Rough figures, taken from calculations and perturbed at random

elemental silicon, Sn–Sn defect pair (SnSi–SnSi) by approximate HSE06 => binding energy (positive if they attract) (between neutral defects) -0.07 eV